- Co2P (Pnma): ML-r²SCAN modulus of elasticity in shear 97 GPa
- Pd(001)/N-terminated Ti3AlN(001): ML-r²SCAN+rVV10 (remark: this method failed a lab check) work of separation (WoS) 4.28 J m-2
- cubic LuS(100) on cubic Gd2O3(110): ML-r²SCAN+rVV10 (remark: this method failed a lab check) work of interfacial separation 1.33 J m-2
- Li3AsSe4 (Pmn21, orthorhombic), neutral vacant Li site, Li-rich growth conditions: ML-r²SCAN+rVV10 E_form 3.36 eV
- Hf7SnO16 (I-4m2, tetragonal): ML-r²SCAN static ε_r 57.5
- Ba8Ag3Au2 (Cmmm, orthorhombic): ML-r²SCAN predicted energy gap 0.00 eV
- Pd3P2S8 (P-3m1, trigonal), Gd substituting for Pd: ML-r²SCAN+rVV10 with HSE06 band edges (remark: further charges may be stable; 4f levels left out) transition level ε(+/0) measured from the VBM 2.10 eV
- a-(In2O3)0.512(ZnO)0.388(Ga2O3)0.039(SnO2)0.062: ML-r²SCAN (remark: a learned potential made the glass) static dielectric constant 15.3
- Au2Ta3Zn4Sn (R3m, rhombohedral): ML-HSE06 predicted energy gap 0.00 eV
- La57In32Ga11 amorphous alloy (at.%): ML-r²SCAN (remark: a learned potential made the glass) static dielectric constant 20.9
- Ti4Fe4Mo2Ir3Rh (I4/mmm), (103) surface: ML-r²SCAN electron work function 4.08 eV
- a-Ge10As9Te22Se59 (at.%): ML-r²SCAN (remark: a learned potential made the glass) static dielectric constant 13.5
- Sb (R-3m, rhombohedral), dilute solid solution of silicon: ML-r²SCAN+rVV10 ΔH_sol (elemental solute reference) 0.69 eV
- amorphous B57Y29Si14 oxide: ML-r²SCAN with HSE06's shift (remark: a learned potential made the glass; this method failed a lab check) predicted Tauc optical gap 6.68 eV
- ZnS/Al0.25Ga0.75As0.625P0.375 on GaAs(001): ML-HSE06 with spin–orbit coupling (remark: this method failed a lab check) conduction-band offset (Al0.25Ga0.75As0.625P0.375 minus ZnS) 0.22 eV
- a-Sc0.68Al0.32O0.879N0.414: ML-r²SCAN (remark: a learned potential made the glass) static dielectric constant 18.4
- Pt4HgSi3(110) slab (Pmn21, orthorhombic): ML-PBEsol specific surface energy 1.12 J m-2
- F-43m CdS(100) on P42/nmc ZrO2(001): ML-r²SCAN+rVV10 with HSE06 band edges valence-band offset (CdS minus ZrO2) 2.63 eV
- Ag2Pd2Ti (C2/c, monoclinic): ML-r²SCAN predicted energy gap 0.00 eV
- monolayer α-In2Se3 (octahedral In down) on HfTe2: ML-r²SCAN+rVV10 unrelaxed work of separation W_sep 0.29 J m-2
- Ti3Ru2Au(201) slab (P4/mmm, tetragonal): ML-r²SCAN electron work function 4.02 eV
- HfMnNb12Tl4S9(001) slab (C2/m, monoclinic): ML-r²SCAN electron work function 3.80 eV
- crystalline Zr3Nb on amorphous HfO2: ML-r²SCAN (remark: a learned potential made the glass) unrelaxed work of separation 3.83 J m-2
- Ba2Sn (Pnma, orthorhombic), Si substituting for Sn: ML-HSE06 (remark: further charges may be stable) transition level ε(+/0) measured from the VBM 0.04 eV
- a-Si0.54Ta0.35Sc0.11O1.29N0.553: an ML model of a learned potential specific mass 4.71 g/cm^3
- BaZrO3/BaZr0.5Sn0.5O3 heterojunction, (001) orientation, at the in-plane lattice constant of SrHfO3: an ML model of a dielectric-dependent hybrid with spin–orbit coupling (remark: this method failed a lab check) conduction-band offset (BaZr0.5Sn0.5O3 minus BaZrO3) 1.29 eV
- K(110)/Ta2O5(100): ML-r²SCAN+rVV10 (remark: this method failed a lab check) work of separation (WoS) 0.80 J m-2
- Ba2Co2Ni4RhO14(100) slab (P21, monoclinic), from the bulk band edges: ML-HSE06 ionization potential 4.88 eV
- CuPt3(10-12) slab (P63/mmc, hexagonal): ML-RPBE ΔE_O (RPBE) 1.25 eV
- ErPt2Si2 (P4/nmm), (001) surface: ML-r²SCAN electron work function 3.62 eV
- a-Ge23As36Te41 (at.%): ML-r²SCAN+rVV10 (remark: a learned potential made the glass) gravimetric density 5.20 g/cm^3
- Zr2Ti2P3Se3O21 (R-3c), (10-14) surface: ML-r²SCAN electron work function 5.55 eV